Compound	Space group	System	Functional	Result
AgGaMgSr	F-43m	-	ML-r²SCAN	spectral reflectance R(λ) at 650 nm 70.9 %
Bi2S2Te	R-3m	at a temperature of 300 K	ML-r²SCAN+rVV10	isochoric heat capacity per unit volume 1.36 MJ/(m³ K)
AlHfN2V2	P63/mmc	-	ML-r²SCAN	stiffness coefficient c11 369 GPa
ordered CuAl0.5Ga0.5	Fm-3m	-	ML-r²SCAN	lowest plasmon frequency 16.0 eV
Ba2Sr4Ca3Ga10Ag4	Pmm2	-	ML-r²SCAN	solar absorptivity of the opaque material 44.1 %
Ag4CaLi3Si2Zn10	R-3m	-	ML-r²SCAN	DOS(EF) 0.244 per eV per atom
Mg14PtSc	P4/mmm	-	ML-r²SCAN	plasmonic quality factor −ε1/ε2 at 633 nm 1.41
BiCuU6	I4/mmm	-	ML-r²SCAN	net spin moment 0.001 Bohr magnetons per atom